Surrogate-model predictions

Within ML-HSE06, Mg_Al-Na_Al in alpha-aluminium oxide is found to have an E_b (neutral pair from neutral constituents, positive if bound) of 0.91 eV.

Be_La-Y_La in hexagonal lanthanum(III) oxide was studied in ML-predicted HSE06, where its E_b (Fermi energy at mid-gap, positive if bound) equals 0.16 eV.

C_Si-Si_O in hafnium orthosilicate (I4₁/amd, #141) was studied in ML-HSE06 (remark: shallow levels aren't counted), where its (4+/2+) CTL above the VBM equals 2.65 eV.

Within estimated HSE06, Ga_Zn-Feᵢ in indium gallium zinc oxide (P2/m, #10) (alloy with ordered site occupancy) is found to have an E_b (Ga_Zn[+] + Feᵢ[2+] -> (Ga_Zn–Feᵢ)[3+], positive if bound) of -0.91 eV.

Within ML-predicted HSE06, Cd_Si-O_N in β-trisilicon tetranitride (P6₃/m, #176) (remark: shallow levels aren't counted) is found to have a (+/0) CTL above the VBM of 0.14 eV.

Within ML-estimated HSE06, As_Ga-Kᵢ in zincblende gallium(III) arsenide (F4̄3m, #216) is found to have an E_b (Fermi energy at the valence band edge, positive if bound) of -0.63 eV.

Al on Ca's site next to Ti on Ca's site in CaF2 (Fm-3m) was studied in ML-predicted HSE06, where its E_b (Al_Ca[-] + Ti_Ca[0] -> (Al_Ca–Ti_Ca)[-], positive if bound) equals 0.68 eV.

C_Si-Mnᵢ in diamond cubic elemental silicon was studied in ML-predicted HSE06, where its E_b (neutral pair from neutral constituents, positive if bound) equals 0.19 eV.

F on N's site next to Ta on B's site in h-BN (P63/mmc) was studied in ML-estimated HSE06, where its E_b (F_N[2+] + Ta_B[2+] -> (F_N–Ta_B)[4+], positive if bound) equals -1.79 eV.

Cuᵢ-Naᵢ in α-quartz silicon dioxide was studied in ML-estimated HSE06, where its E_b (Cuᵢ[-] + Naᵢ[+] -> (Cuᵢ–Naᵢ)[0], positive if bound) equals 1.8 eV.

Te_Ge-Liᵢ in diamond-cubic germanium (Fd3̄m, #227) was studied in ML-HSE06, where its E_b (Te_Ge[2+] + Liᵢ[+] -> (Te_Ge–Liᵢ)[3+], positive if bound) equals -0.56 eV.

Sn_Zr-Fᵢ in m-zirconium oxide was studied in estimated HSE06, where its E_b (Fermi energy at the conduction band edge, positive if bound) equals 0.04 eV.

Si_O-Zn_Ga in monoclinic gallia was studied in estimated HSE06, where its E_b (neutral pair from neutral constituents, positive if bound) equals 2.11 eV.

Within ML-estimated HSE06, Mg_Al-Feᵢ in wurtzite aluminium nitride (P6₃mc, #186) (remark: shallow levels aren't counted) is found to have a (+/0) CTL above the VBM of 1.83 eV.

Fe migration by the interstitial mechanism in C (Fd-3m) (diamond-cubic, charge +3) was studied in ML-estimated r2SCAN, where its migration barrier equals 2.14 eV.

Au_Ge-Hᵢ in zincblende SiGe (F4̄3m, #216) (alloy with ordered site occupancy) was studied in ML-HSE06 (remark: shallow levels aren't counted), where its (-/2-) CTL above the VBM equals 0.84 eV.

Within surrogate HSE06, Fe on Sc's site next to Si on Sc's site in cubic Sc2O3 (Ia-3) (remark: shallow levels aren't counted) is found to have a (3+/2+) CTL above the VBM of 0.4 eV.

Within surrogate HSE06, N on O's site next to a vacancy of O in monoclinic HfO2 (P21/c) is found to have an E_b (N_O[-] + V_O[-] -> (N_O–V_O)[2-], positive if bound) of -0.17 eV.

Within surrogate HSE06, Y_Ge-Cᵢ in α-quartz germanium oxide (P3₁21, #152) is found to have an E_b (neutral pair from neutral constituents, positive if bound) of 3.34 eV.

Ga on Si's site next to In on Si's site in ZrSiO4 (I41/amd) was studied in ML-HSE06, where its E_b (Ga_Si[0] + In_Si[0] -> (Ga_Si–In_Si)[0], positive if bound) equals 0.43 eV.

Fe interstitial migration in anatase titania (I4₁/amd, #141) (+2 charge state) was studied in ML-predicted HSE06, where its migration barrier equals 0.87 eV.

Mn migration by the interstitial mechanism in SiC (F-43m) (3C, charge 0) was studied in estimated HSE06, where its migration barrier equals 2.49 eV.

Nb interstitial migration in bixbyite indium sesquioxide (Ia3̄, #206) (+4 charge state) was studied in surrogate r2SCAN, where its migration barrier equals 1.69 eV.

Sn_Mg-Te_O in magnesia (Fm3̄m, #225) was studied in ML-predicted HSE06, where its E_b (Sn_Mg[-] + Te_O[0] -> (Sn_Mg–Te_O)[-], positive if bound) equals 0.66 eV.

Sc_Ga-Cᵢ in 3C-gallium(III) phosphide was studied in ML-estimated HSE06, where its E_b (Sc_Ga[0] + Cᵢ[2-] -> (Sc_Ga–Cᵢ)[2-], positive if bound) equals 0.54 eV.

Ca on Sn's site next to Si on Sn's site in rutile SnO2 (P42/mnm) was studied in ML-estimated HSE06, where its E_b (Ca_Sn[+] + Si_Sn[+] -> (Ca_Sn–Si_Sn)[2+], positive if bound) equals 0.96 eV.

The complex formed by Ti on the B site and vanadium at an interstitial site in cubic boron monoarsenide was studied in ML-HSE06 (remark: shallow levels aren't counted), where its (2+/+) CTL above the VBM equals 0.35 eV.

Within estimated HSE06, La_Zr-Ta_Zr in hafnium zirconate (Pc, #7) (alloy with ordered site occupancy) is found to have an E_b (La_Zr[+] + Ta_Zr[+] -> (La_Zr–Ta_Zr)[2+], positive if bound) of 0.01 eV.

F_N-Clᵢ in wurtzite gallium(III) nitride (P6₃mc, #186) was studied in estimated HSE06, where its E_b (F_N[2+] + Clᵢ[+] -> (F_N–Clᵢ)[3+], positive if bound) equals -0.68 eV.

Within ML-HSE06, La_Cd-Mnᵢ in zincblende cadmium(II) telluride (F4̄3m, #216) is found to have an E_b (La_Cd[+] + Mnᵢ[+] -> (La_Cd–Mnᵢ)[2+], positive if bound) of -0.12 eV.

Cu on Zn's site next to interstitial Cu in zinc-blende ZnSe (F-43m) was studied in ML-HSE06, where its E_b (Cu_Zn[-] + Cuᵢ[+] -> (Cu_Zn–Cuᵢ)[0], positive if bound) equals 0.76 eV.

Within ML-predicted HSE06, C_Si-P_Si in sinoite (disilicon dinitride oxide) is found to have an E_b (Fermi energy at mid-gap, positive if bound) of 0.35 eV.